1. KZnSeF in No. 186: ML-PBEsol+U (remark: without LO-TO splitting) ω_max(Γ) 420 cm-1
2. NaSbS2 (sodium metathioantimonite) in No. 166: ML-r²SCAN (remark: without LO-TO splitting) ω_max(Γ) 260 cm-1
3. Ag2Sr2(SO4)3 in No. 198: ML-HSE (remark: without LO-TO splitting) ω_max(Γ) 1229 cm-1
4. LaGa in Cmcm: ML-r²SCAN (remark: without LO-TO splitting) ω_max(Γ) 167 cm-1
5. Ba3S2Se in No. 164: ML-r²SCAN+rVV10 (remark: without LO-TO splitting) ω_max(Γ) 219 cm-1
6. K2Pt(OH)6 in No. 147: ML-r²SCAN+rVV10 (remark: without LO-TO splitting) ω_max(Γ) 3699 cm-1
7. KGaF4 in Pnma: ML-r²SCAN (remark: without LO-TO splitting) ω_max(Γ) 624 cm-1
8. Mg2AgSnHg2BS8 in No. 109: ML-r²SCANh (remark: without LO-TO splitting) ω_max(Γ) 656 cm-1
9. Rb2WO4 (dirubidium tungstate) in No. 139: ML-r²SCAN (remark: without LO-TO splitting) ω_max(Γ) 736 cm-1
10. Ca2Ru3O8 in No. 31: ML-r²SCAN (remark: without LO-TO splitting) ω_max(Γ) 679 cm-1
11. CaFeCu2O4 in No. 55: ML-r²SCAN+U (remark: without LO-TO splitting) ω_max(Γ) 655 cm-1
12. Rb2ZnNiF6 in No. 225: ML-r²SCAN+rVV10 (remark: without LO-TO splitting) ω_max(Γ) 495 cm-1